{"formula": "RhSn2 on InAlAs2(001)", "xc": "ML-r²SCAN with HSE06 band edges", "remark": "this method failed a lab check", "φBn [eV]": 0.61}
{"formula": "Hf5Si3 deposited on Si(100), with C segregation", "xc": "ML-r²SCAN with HSE06 band edges", "remark": "this method failed a lab check", "φBn [eV]": 0.31}
{"formula": "FeCo2Si on Ge(001)", "xc": "ML-r²SCAN with HSE06 band edges", "remark": "this method failed a lab check", "φBn [eV]": 0.56}
{"formula": "MoRh3 deposited on diamond(100)", "xc": "ML-r²SCAN with HSE06 band edges", "remark": "this method failed a lab check", "φBn [eV]": 4.36}
{"formula": "AuGa on InGaP2(001)", "xc": "ML-r²SCAN with HSE06 band edges", "remark": "this method failed a lab check", "φBn [eV]": 0.99}
{"formula": "ZrMo2 deposited on Si(111), with P segregation", "xc": "ML-r²SCAN with HSE06 band edges", "remark": "this method failed a lab check", "φBn [eV]": 0.36}
{"formula": "FeB4 deposited on α-Ga2O3(0001)", "xc": "ML-r²SCAN with HSE06 band edges", "remark": "this method failed a lab check", "φBn [eV]": 0.42}
{"formula": "LaRu2 on 3C-SiC(110)", "xc": "ML-r²SCAN with HSE06 band edges", "remark": "this method failed a lab check", "φBn [eV]": 0.56}
{"formula": "VNi3 deposited on InP(100)", "xc": "ML-r²SCAN with HSE06 band edges", "remark": "this method failed a lab check", "φBn [eV]": 0.39}
{"formula": "YIr2 deposited on β-Ga2O3(-201)", "xc": "ML-r²SCAN with HSE06 band edges", "remark": "this method failed a lab check", "φBn [eV]": 0.01}
{"formula": "ScNi2 deposited on InP(110)", "xc": "ML-r²SCAN with HSE06 band edges", "remark": "this method failed a lab check", "φBn [eV]": 0.18}
{"formula": "Hf deposited on 6H-SiC(0001)", "xc": "ML-r²SCAN with HSE06 band edges", "remark": "this method failed a lab check", "φBn [eV]": 0.80}